Estimates, from a fitted model

For each compound: ML-estimated band-gap energy [electronvolts]; ML-estimated thermal conductivity [W/(cm K)]; ML-estimated Debye θ [K]; ML-estimated coefficient of thermal expansion [×10⁻⁶ K⁻¹]; ML-estimated melting point [kelvins]
RbDy(SeO3)2, 4.78, 0.0141, 240, 22.9, 1115
KBaN2, 1.21, 0.0210, 230, 23.3, 942
LiAlSe2O6, 5.76, 0.0240, 420, 19.2, 980
Ag2ZrSeS2, 1.29, 0.00409, 190, 11.6, 1185
In0.9Ga0.1As, 0.48, 0.088, 250, 5.5, 1143
NaSmO2 [P21/c], 5.24, 0.0356, 410, 14.4, 2104
RbBa0.8Cs0.2CO3F, 6.16, 0.0089, 260, 22.8, 1222
Rb2ZnTe2, 3.08, 0.0089, 140, 27.0, 1017
Tb2Si2SO6, 4.81, 0.0290, 440, 6.0, 1858
Sn0.97Mg0.03O2, 3.89, 0.64, 550, 4.1, 2098
CdGa2Zn3Ag2S8, 2.62, 0.0144, 280, 6.8, 1391
BiO12, 2.21, 0.0172, 210, 28.5, 355
La3Si5N9O, 4.04, 0.058, 580, 5.8, 2099
KTbGeSe4, 2.19, 0.0101, 180, 18.0, 1171
Li0.2Tl0.8AsSe2, 1.40, 0.00495, 150, 22.1, 663
Mg0.9Sn0.1O, 5.93, 0.062, 760, 11.6, 2266
EuBi4S7, 0.85, 0.0078, 200, 14.2, 1198
Ge0.45Sn0.55O2, 3.96, 0.387, 610, 4.6, 1765
CaRe2O12Cl8 [P-1], 2.53, 0.0182, 180, 30.6, 435
InGaZn0.6Ni0.4O4, 3.11, 0.059, 460, 8.1, 1977
Tl0.8In0.95Sn0.05S2, 2.38, 0.0081, 180, 13.9, 1006
Rb0.98K0.02O, 3.06, 0.0094, 190, 29.2, 869
CdSe0.99O0.01, 1.70, 0.053, 180, 3.6, 1482
Sr2Zn3As2Se2, 1.47, 0.0139, 260, 14.5, 1538
TbCeV2O8, 2.24, 0.0455, 400, 4.4, 1980
CsGa7Hg4S15, 2.83, 0.0108, 220, 9.0, 1216
Fe0.85Co0.15N, 0.68, 0.160, 510, 8.3, 1552
Ga1.86Cu0.14Se2.85, 1.93, 0.0222, 240, 10.0, 1273
K4B2Br4O3, 5.66, 0.0096, 190, 31.0, 771
Mn1.8Fe0.2As2O7, 3.41, 0.0375, 430, 7.5, 1298
LuTa0.05P0.95O4, 7.88, 0.081, 480, 5.8, 1984
Cu8SiO6, 2.09, 0.0185, 260, 8.1, 1377